# Values estimated by a neural network

ML-r²SCAN+rVV10 predicts that K2SiSe3 [P-1] has a bulk modulus B_0 of 18 GPa.

ML-r²SCAN+rVV10 gives Cu1 Si1 W1 [#216] a bulk modulus B_0 of 195 GPa.

ML-DFT-r2SCAN gives Ca1 Ga5 P4 [#2] a bulk modulus B_0 of 69 GPa.

ML-DFT-r2SCAN predicts that Co2 Ge3 O8 [#212] has a bulk modulus B_0 of 159 GPa.

ML-DFT-PBEsol gives Ba2 La1 O3 [#139] a bulk modulus B_0 of 91 GPa.

ML-DFT-r2SCAN predicts that Ir1 O8 Tm4 [#160] has a bulk modulus B_0 of 158 GPa.

ML-DFT-r2SCAN gives Sc3MoN4 [P2/c] a bulk modulus B_0 of 240 GPa.

ML-DFT-r2SCAN gives CaPt3Si2 [P6/mmm] a bulk modulus B_0 of 163 GPa.

ML-r²SCAN+rVV10 gives Bi3 O7 Sb1 [#2] a bulk modulus B_0 of 87 GPa.

ML-DFT-r2SCAN predicts that Mg6Au5Sn [Immm] has a bulk modulus B_0 of 79 GPa.

ML-DFT-r2SCAN predicts that Ag1 F48 Ge8 Zn7 [#2] has a bulk modulus B_0 of 32 GPa.

ML-r²SCAN+rVV10 gives InGa3Te4 [P21/c] a bulk modulus B_0 of 21 GPa.

ML-r²SCAN+rVV10 predicts that Ca9Sn4Hg2Se15 [Cc] has a bulk modulus B_0 of 43 GPa.

ML-DFT-r2SCAN gives Ge1 Pd2 Te1 [#14] a bulk modulus B_0 of 97 GPa.

ML-r²SCAN+rVV10 gives Ba2GeTe5 [P42/nmc] a bulk modulus B_0 of 31 GPa.

ML-DFT-r2SCAN predicts that Mg6 Pb3 Pd7 Zn1 [#166] has a bulk modulus B_0 of 87 GPa.